Machine-learning estimates for possibly hypothetical materials:

When CrPdGeO6 (P4_2nm, no. 102) is calculated with ML-r2SCAN+U, the elastic modulus c44 is 113.7 GPa.